Machine-learning estimates, not calculations

ML-HSE06 predicts that the O vacancy as a nearest neighbour of an extra Cr atom between lattice sites in monoclinic HfO2 has a fixed-charge binding energy for v_O(+2) + Cr_i(+3) → v_O–Cr_i(+5) of -0.94 eV.